Estimates for ideal, clean interfaces

orthorhombic Sr2Sn(100)/triclinic HfZrO4(001) [baddeleyite (001)] interface by ML-estimated r²SCAN+rVV10 => interfacial work of separation 1.1 J m-2
P-6m2 WC(10-10) on Pm-3m CuAu3(111) by ML-estimated r²SCAN+rVV10 => interfacial work of separation 2.5 J m-2
P213 RuSi(100) on P42/ncm AuBr(001) by ML-estimated r²SCAN+rVV10 => interfacial work of separation 0.7 J m-2
cubic Mo(110)/cubic Nb3Ge(100) interface by ML-estimated r²SCAN+rVV10 => interfacial work of separation 4.4 J m-2
cubic Nb3Au(111)/hexagonal WS2(0001) interface by ML-estimated r²SCAN+rVV10 (remark: this method failed a lab check: work of separation) => interfacial work of separation 1.3 J m-2
cubic Ag(110)/cubic Rb2TeCl6(110) interface by ML-estimated r²SCAN+rVV10 (remark: this method failed a lab check: work of separation) => interfacial work of separation 0.4 J m-2
Fm-3m HgPo(110) on Fd-3m Si(110) by ML-estimated r²SCAN+rVV10 (remark: this method failed a lab check: work of separation) => interfacial work of separation 1.8 J m-2
cubic Ti3AlN(100)/hexagonal Ru(0001) interface by ML-estimated r²SCAN+rVV10 => interfacial work of separation 4.5 J m-2
cubic Pb(111)/hexagonal Nb2GaC(0001) interface by ML-estimated r²SCAN+rVV10 => interfacial work of separation 2.7 J m-2
trigonal Ba3MgNb2O9(01-11)/tetragonal BaCu2O2(001) interface by ML-estimated r²SCAN+rVV10 => interfacial work of separation 2.3 J m-2
cubic FeRh(110)/rhombohedral GaF3(01-12) interface by ML-estimated r²SCAN+rVV10 (remark: this method failed a lab check: work of separation) => interfacial work of separation 0.8 J m-2
P-3m1 Sb2Te(0001) on Imm2 Cu2SnTe3(010) by ML-estimated r²SCAN+rVV10 => interfacial work of separation 0.3 J m-2
orthorhombic Ba2ZnSb2(010)/HfO2(010) (Pbca) interface by ML-estimated r²SCAN+rVV10 => interfacial work of separation 1.1 J m-2
Fddd TiGe2(001) on Fm-3m TbAs(100) by ML-estimated r²SCAN+rVV10 => interfacial work of separation 1.4 J m-2
hexagonal YCu5(10-10)/tetragonal AgGaS2(110) interface by ML-estimated r²SCAN+rVV10 (remark: this method failed a lab check: work of separation) => interfacial work of separation 2.4 J m-2
cubic LuPd(110)/tetragonal MnF2(110) interface by ML-estimated r²SCAN+rVV10 (remark: this method failed a lab check: work of separation) => interfacial work of separation 1.8 J m-2
orthorhombic Pt2Ge3(100)/orthorhombic Cu2ZnSiS4(010) interface by ML-estimated r²SCAN+rVV10 (remark: this method failed a lab check: work of separation) => interfacial work of separation 1.2 J m-2
Im-3m Cs(111) on Fm-3m MgO(100) by ML-estimated r²SCAN+rVV10 (remark: this method failed a lab check: work of separation) => interfacial work of separation 0.2 J m-2
cubic LaPd3(111)/cubic ZnFe2O4(111) interface by ML-estimated r²SCAN+rVV10 (remark: this method failed a lab check: work of separation) => interfacial work of separation 2.6 J m-2
cubic LiTl(110)/W(110) (Pm-3n) interface by ML-estimated r²SCAN+rVV10 => interfacial work of separation 2.6 J m-2
trigonal Cs2PtC2(10-10)/orthorhombic FeAs2(010) interface by ML-estimated r²SCAN+rVV10 => interfacial work of separation 0.5 J m-2
orthorhombic Ni2Si(100)/trigonal Hf2N2S(01-11) interface by ML-estimated r²SCAN+rVV10 (remark: this method failed a lab check: work of separation) => interfacial work of separation 2.1 J m-2
rhombohedral PdCoO2(01-15)/monoclinic Bi2O3(010) interface by ML-estimated r²SCAN+rVV10 (remark: this method failed a lab check: work of separation) => interfacial work of separation 1.2 J m-2
tetragonal Pt2Si(100)/orthorhombic Ba3P4(110) interface by ML-estimated r²SCAN+rVV10 (remark: this method failed a lab check: work of separation) => interfacial work of separation 1.7 J m-2